Estimates from a network trained on simulations for materials that may not exist (not simulated directly)

crystal	space group	system	functional	ionization energy [eV]
tetragonal In₂SiSe	I4̄2d, #122	(310) surface plane	ML-r2SCAN+rVV10	5.02